Within ML-DFT (r2SCAN), Al12V2Mo3Pd6 (Cmcm, orthorhombic) is found to have an A^U of 0.209.